Machine-learning estimates, not calculations

{"formula": "fluorite-type CaF₂", "case": "vanadium diffusing interstitially, charge state +1", "xc": "estimated r2SCAN", "migration barrier [eV]": 1.6}
{"formula": "GaN", "case": "Mo_Ga–Beᵢ", "xc": "estimated HSE06", "binding energy (positive if they attract) (Fermi level at the conduction band's bottom) [eV]": 1.09}
{"formula": "α-quartz SiO2", "sg": "P3221", "case": "interstitial Li next to interstitial N", "xc": "surrogate HSE06", "remark": "shallow levels aren't counted", "transition level above valence band (+2/+1) [eV]": 1.07}
{"formula": "Si", "case": "Au_Si–Nᵢ", "xc": "ML-predicted HSE06", "binding energy (positive if they attract) (Fermi level at mid-gap) [eV]": 1.46}
{"formula": "monoclinic HfO₂", "sg": "P2₁/c", "case": "La_Hf–O_Hf", "xc": "ML-estimated HSE06", "remark": "shallow levels aren't counted", "transition level above valence band (-3/-4) [eV]": 4.52}
{"formula": "theta-Al₂O₃", "case": "Ca_Al–Li_Al", "xc": "surrogate HSE06", "binding energy (positive if they attract) (Fermi level at the valence band's top) [eV]": 1}
{"formula": "anatase TiO2", "sg": "I41/amd", "case": "Na on Ti's site next to a vacancy of O", "xc": "ML-estimated HSE06", "remark": "shallow levels aren't counted", "transition level above valence band (+2/+1) [eV]": 0.96}
{"formula": "GaP", "case": "Ti_Ga–Cᵢ", "xc": "estimated HSE06", "binding energy (positive if they attract) (Ti_Ga(0) + C_i(-2) → Ti_Ga–C_i(-2)) [eV]": 0.87}